Estimated by a model fitted to DFT

surrogate HSE06 run on alpha-aluminum(III) oxide (No. 167), complex formed by oxygen-site iodine and a sodium interstitial defect (remark: shallow levels aren't counted) finished: (0/+2) defect level above the top of the valence band = 6.74 eV
ML-estimated HSE06 run on monoclinic hafnium(IV) oxide (No. 14), complex formed by a lithium interstitial defect and a nitrogen interstitial defect finished: pair binding energy for Fermi energy at mid-gap (positive = bound) = 0.64 eV
ML-HSE06 run on beta-gallium sesquioxide (No. 12), complex formed by gallium-site silver and a vacant oxygen site (remark: shallow levels aren't counted) finished: (+1/+2) defect level above the top of the valence band = 0.64 eV
ML-estimated r2SCAN run on ZnSe (F-43m), Hf migration by the interstitial mechanism, zinc-blende, charge +4 finished: migration barrier = 1.78 eV
ML-predicted HSE06 run on tungsten(IV) selenide (No. 194), beryllium hopping between interstitial positions, bulk 2H, +2 charge state finished: migration barrier = 0.84 eV
ML-estimated HSE06 run on diamond-cubic germanium, complex formed by bismuth on a lattice site and tungsten on a lattice site (remark: shallow levels aren't counted) finished: (+1/+2) defect level below the bottom of the conduction band = 0.74 eV
ML-predicted HSE06 run on beta-trisilicon tetranitride, complex formed by silicon-site zirconium and a hydrogen interstitial defect (remark: shallow levels aren't counted) finished: (-2/-1) defect level above the top of the valence band = 5.16 eV
ML-estimated HSE06 run on α-quartz germanium(IV) oxide, complex formed by oxygen-site nitrogen and oxygen-site sulfur (remark: shallow levels aren't counted) finished: (-1/0) defect level above the top of the valence band = 3.56 eV